Formula  Symmetry  Case  Theory  Result
(2 1 1)-oriented CaAl₄Si₂ surface  P4₂/mnm  -  ML-RPBE  DFT-RPBE adsorption energy E_ads of N -1.10 eV
Sc6Ag3Bi2Sb10As3  P4mm  (001) surface  an ML model of the study of adsorption in HSE06 (starting from r2SCAN's structures)  hydrogen adsorption energy calculated with the HSE06 hybrid functional -0.02 eV
LiHf2N3  P-3m1  (10-11) surface  an ML model of the study of adsorption in HSE06 (starting from r2SCAN+rVV10's structures)  oxygen adsorption energy calculated with the HSE06 hybrid functional 1.08 eV
(1 1 0)-oriented Ta₂RhOs surface  Fm-3m  -  ML-DFT-r2SCAN  COOH adsorption energy (r2SCAN) -2.28 eV
La6CoHg2  Amm2  (120) surface  ML-DFT-r2SCAN  E_ads(H) from r2SCAN -0.99 eV
(0 1 0)-oriented RhV₃O₉ surface  C2/c  -  ML-RPBE  *CO adsorption energy ΔE from RPBE -1.40 eV
(1 0 0)-oriented La₂B₃C surface  Cmcm  -  an ML model of the study of adsorption in HSE06 (starting from r2SCAN's structures)  hydrogen adsorption energy calculated with the HSE06 hybrid functional -1.02 eV
(01-11)-oriented Fe₂Au₂Ge surface  P3m1  -  an ML model of the study of adsorption in HSE06 (starting from r2SCAN's structures)  CO adsorption energy (HSE06) -1.03 eV
(1 1 0)-oriented FeCoCu₂ surface  P4/mmm  -  ML-RPBE  *CO adsorption energy ΔE from RPBE -1.27 eV
NbMo2Al  Ama2  (100) surface  an ML model of the study of adsorption in HSE06 (starting from r2SCAN's structures)  chlorine adsorption energy calculated with the HSE06 hybrid functional -2.24 eV
(1 0 -1)-oriented Ca₆Mg₇Ga₅Te₅Pb surface  C2/m  -  ML-RPBE  DFT-RPBE adsorption energy E_ads of C 3.36 eV
(11-20)-oriented CoC₄ surface  P-3m1  -  ML-DFT-r2SCAN  E_ads(O) from r2SCAN -0.21 eV
(11-20)-oriented Ta₅WC₃ surface  P3m1  -  ML-RPBE  DFT-RPBE adsorption energy E_ads of N -2.30 eV
(1 1 0)-oriented Cu₇Au surface  Fm-3m  -  an ML model of the study of adsorption in HSE06 (starting from r2SCAN's structures)  CO adsorption energy (HSE06) -0.86 eV
(1 0 1)-oriented CaNiGe surface  P4/nmm  -  an ML model of the study of adsorption in HSE06+D4 (starting from r2SCAN's structures)  adsorption energy of chlorine from HSE06 with the D4 dispersion correction -2.52 eV
(2 0 -1)-oriented Th₂Cu surface  C2/m  -  an ML model of the study of adsorption in HSE06+D4 (starting from r2SCAN's structures)  adsorption energy of hydrogen from HSE06 with the D4 dispersion correction -0.96 eV
(1 1 1)-oriented Sr₂Si surface  Fm-3m  -  an ML model of the study of adsorption in HSE06+D4 (starting from r2SCAN's structures)  adsorption energy of sulfur from HSE06 with the D4 dispersion correction -2.22 eV
(0 0 1)-oriented Y₃ScIn₄ surface  P4/mmm  -  ML-DFT-r2SCAN  NH₃ adsorption energy (r2SCAN) -1.08 eV
(11-22)-oriented Hf₃Sc₂Al₃ surface  P6₃/mcm  -  ML-DFT-r2SCAN  E_ads(F) from r2SCAN -3.10 eV
(1 1 1)-oriented CaRu₂B₂ surface  Fddd  -  ML-DFT-r2SCAN  OH adsorption energy (r2SCAN) -1.86 eV
(1 1 2)-oriented Sc₃Ga₄ surface  Immm  -  ML-RPBE  *OH adsorption energy ΔE from RPBE -1.59 eV
(1 1 0)-oriented Sc₂Mn₆CrFe₂Pd₅ surface  Pbam  -  ML-DFT-r2SCAN  E_ads(O) from r2SCAN -2.12 eV
(1 0 0)-oriented Ti₇InRh₃PbS₃ surface  I-4m2  -  ML-RPBE  DFT-RPBE adsorption energy E_ads of H -0.55 eV
(2 0 -1)-oriented CaOsO₄ surface  C2/m  -  ML-RPBE  DFT-RPBE adsorption energy E_ads of N 2.18 eV
(11-21)-oriented Tm₃NiAl₃Si₂ surface  P-62m  -  ML-RPBE  *OH adsorption energy ΔE from RPBE -1.85 eV
Cu5InTe4  P-1  (001) surface  ML-RPBE  DFT-RPBE adsorption energy E_ads of H 0.68 eV
(1 1 0)-oriented TiOTc₂ surface  Fm-3m  -  ML-RPBE  DFT-RPBE adsorption energy E_ads of H -0.72 eV
YbHf2N2  R-3m  (0001) surface  an ML model of the study of adsorption in HSE06 (starting from r2SCAN's structures)  hydrogen adsorption energy calculated with the HSE06 hybrid functional -1.47 eV
TmPdZn  P-62m  (11-21) surface  ML-DFT-r2SCAN  E_ads(F) from r2SCAN -2.72 eV
(0 0 1)-oriented Y₄Co₂Si₅ surface  Amm2  -  ML-RPBE  *OH adsorption energy ΔE from RPBE -1.52 eV
(1 0 0)-oriented Zr₂Zn surface  P-4m2  -  ML-RPBE  DFT-RPBE adsorption energy E_ads of O -2.93 eV
CsGaTeS  Cc  (010) surface  ML-RPBE  DFT-RPBE adsorption energy E_ads of H 1.23 eV